These calculated values have been blurred a little, so none is exact.

The approximate HSE06 + spin-orbit coupling result for the change in electron barrier height (ΔΦ$_{B}$,n) of gallium replacing silicon at site 1 (surrounded by 1 Ge and 3 Si) in atomic layer 2 of sample 13 of an amorphous Ti$_{0.50}$(Si,Ge)0.50 contact on Si$_{0.5}$Ge$_{0.5}$ is 0.32 eV.
The predicted change in electron barrier height (ΔΦ$_{B}$,n) for In for Si in plane 1 (site 2, with 1 Ti, 3 Ge and 1 Si as neighbours) at a contact of amorphous Ti0.33(Si,Ge)0.67 on Si0.5Ge0.5, sample 3, using approximate HSE06 + spin-orbit coupling, is about 0.46 eV.
In approximate HSE06 + spin-orbit coupling, the change in electron barrier height (ΔΦ$_{B}$,n) associated with the Sb-doped a-Ti$_{0.62}$Si$_{0.38}$/Si contact (sample 2, dopant on Si site 2 in plane 3, with 4 Si neighbors) is -0.47 eV.
With approximate HSE06 + spin-orbit coupling, the change in electron barrier height (ΔΦ$_{B}$,n) for the Sb-doped a-Ti$_{0.33}$Si$_{0.67}$/Si contact (sample 4, dopant on Si site 2 in plane 2, with 4 Si neighbors) is -0.2 eV.
Our approximate r2SCAN (VASP, relaxed) estimate of the change in electron barrier height (ΔΦ$_{B}$,n) for Sb in a void of the film (site 1, with 3 Ti and 5 Ge as neighbours) at a contact of amorphous Ti0.50Ge0.50 on Ge, sample 1 is 0.0 eV.
In this work, the change in electron barrier height (ΔΦ$_{B}$,n) for Si-site selenium within amorphous Ti$_{0.50}$(Si,Ge)0.50 contacting Si$_{0.5}$Ge$_{0.5}$ (site 6 of wide sample 10, neighbouring atoms: 4 Ti, 2 Si) at the approximate r2SCAN (VASP, relaxed) level is about 0.02 eV.
Density functional theory with approximate HSE06 + spin-orbit coupling puts the change in electron barrier height (ΔΦ$_{B}$,n) for a-Ni$_{0.50}$(Si,Ge)0.50/Si$_{0.5}$Ge$_{0.5}$ contact sample #3 with Si-site P (plane 1, site #3, neighbors 3 × Ni, 2 × Ge, 1 × Si) at -0.1 eV.
Going by approximate HSE06 + spin-orbit coupling, the change in electron barrier height (ΔΦ$_{B}$,n) for a substitutional antimony impurity at the amorphous-Ti$_{0.62}$Si$_{0.38}$-on-Si contact (sample 2, atomic plane 2, Si site 4, first shell of 1 Ti and 4 Si) should be about -0.2 eV.
The approximate r2SCAN (VASP, relaxed, k points: 4) change in electron barrier height (ΔΦ$_{B}$,n) for Ga for Ge in plane 5 (site 3, with 1 Ge and 3 Si as neighbours) at a contact of amorphous Ti0.50(Si,Ge)0.50 on Si0.5Ge0.5, sample 13 is about 0.77 eV.
Turning to Al in a void of the film (site 1, with 2 Ti and 6 Si as neighbours) at a contact of amorphous Ti0.50Si0.50 on Si, wide sample 3, the approximate r2SCAN (VASP, unrelaxed) change in electron barrier height (ΔΦ$_{B}$,n) amounts to 0.0 eV.
Note that the approximate r2SCAN (VASP, relaxed) change in electron barrier height (ΔΦ$_{B}$,n) for the B-doped a-Ti$_{0.50}$Si$_{0.50}$/Si contact (sample 1, dopant on Si site 2 in plane 5, with 4 Si neighbors) is about 0.90 eV.
What does approximate r2SCAN (VASP, relaxed) give for the change in electron barrier height (ΔΦ$_{B}$,n) of the P-doped a-Co$_{0.50}$Si$_{0.50}$/Si contact (sample 2, dopant on Si site 1 in plane 4, with 4 Si neighbors)? -0.88 eV.
We consider a-Ti$_{0.33}$(Si,Ge)0.67/Si$_{0.5}$Ge$_{0.5}$ contact sample no. 3 with S_Ge at film site no. 3 (4 Ti + 2 Si coordination), for which the approximate HSE06 + spin-orbit coupling change in electron barrier height (ΔΦ$_{B}$,n) is 0.28 eV.
The approximate HSE06 + spin-orbit coupling result for the change in electron barrier height (ΔΦ$_{B}$,n) of P for Si in plane 1 (site 1, with 2 Ge and 2 Si as neighbours) at a contact of amorphous Ti0.33(Si,Ge)0.67 on Si0.5Ge0.5, sample 2 is -0.16 eV.
The approximate HSE06 + spin-orbit coupling prediction for the change in electron barrier height (ΔΦ$_{B}$,n) of the Se-doped a-Ti$_{0.50}$Si$_{0.50}$/Si contact (sample 14, dopant on Si site 1 in plane 3, with 4 Si neighbors) (remark: the film changed) is -0.2 eV.
The table lists the approximate HSE06 + spin-orbit coupling change in electron barrier height (ΔΦ$_{B}$,n) for sample 22 of the contact of amorphous Ti$_{0.50}$(Si,Ge)0.50 on Si$_{0.5}$Ge$_{0.5}$ with Ge replaced by Sb at plane 4, site 3 (2 Ge and 2 Si neighbours) as -0.88 eV.
